Rough figures, taken from calculations and perturbed at random.

Our approximate HSE06 hybrid DFT estimate of the binding energy (positive if they attract) (between neutral defects) for the C-F pair (C_Ge–F_i) in Ge (germanium) is 0.39 eV.
Evaluating the binding energy (positive if they attract) (between neutral defects) for the C-Sr pair (C_O–Sr_Zr) in m-zirconia (remark: the host may rearrange around Sr_Zr(0)) with approximate HSE06 hybrid DFT gives 4.3 eV.
With approximate HSE06 hybrid DFT, the binding energy (positive if they attract) (between neutral defects) for the vacancy-H pair (V_O–H_i) in rhombohedral perovskite lanthanum aluminate (remark: the atom fills the vacancy) is 3.4 eV.
Approximate HSE06 hybrid DFT predicts the binding energy (positive if they attract) (between neutral defects) for the N-Ti pair (N_O–Ti_Zr) in monoclinic zirconia (P2_1/c) to be 0.71 eV.
Within approximate HSE06 hybrid DFT, the binding energy (positive if they attract) (between neutral defects) for Si on Zn's site next to Sn on Zn's site in wurtzite ZnO (P63mc) comes to 0.63 eV.
According to approximate HSE06 hybrid DFT, the binding energy (positive if they attract) (between neutral defects) for the Ga-Sc pair (Ga_Si–Sc_Si) in 4H-silicon carbide equals about 0.34 eV.
The approximate HSE06 hybrid DFT value of the binding energy (positive if they attract) (between neutral defects) for the H-N pair (H_i–N_i) in AlN (aluminum nitride) is 4.01 eV.
We report the approximate HSE06 hybrid DFT binding energy (positive if they attract) (between neutral defects) for the Al-Ge pair (Al_C–Ge_C) in C (carbon) (Fd-3m) as -0.86 eV.
The approximate HSE06 hybrid DFT number for the binding energy (positive if they attract) (between neutral defects) of the Al-Si pair (Al_Ge–Si_Ge) in rutile germanium dioxide (P4_2/mnm) is about 0.10 eV.
Our approximate HSE06 hybrid DFT estimate of the binding energy (positive if they attract) (between neutral defects) for the B-Sb pair (B_Ge–Sb_Ge) in Ge (germanium) is about 1.0 eV.
[approximate HSE06 hybrid DFT] The binding energy (positive if they attract) (between neutral defects) for a vacancy of Zn next to a vacancy of Zn in ZnTe (F-43m) (remark: the host may rearrange around v_Zn–v_Zn(0); v_Zn–v_Zn can rearrange into a lower defect) is 0.9 eV.
Property: binding energy (positive if they attract) (between neutral defects); system: Be on Si's site next to Ge on Si's site in 4H-SiC (P63mc); approximate HSE06 hybrid DFT value: 0.25 eV.
The approximate HSE06 hybrid DFT number for the binding energy (positive if they attract) (between neutral defects) of As on Si's site next to F on O's site in alpha-quartz SiO2 (P3221) (remark: the host may rearrange around F_O(0)) is about 5.50 eV.
